Rough figures, taken from calculations and perturbed at random

| Crystal | Symmetry | System | Theory | Remark | Neutral-state association energy [eV] |
|---|---|---|---|---|---|
| monoclinic HfO2 | P21/c | single Si atom replacing Hf and Ca at a site normally held by Hf on neighbouring sites | approximate HSE06 | the host may rearrange around Ca_Hf–Si_Hf(0); the host may rearrange around Ca_Hf(0) | 1.78 |